Al2ZnFe3C3 (Fm-3m, No. 225); ML-PBEsol; electrical resistivity at 300 K: 58 uOhm cm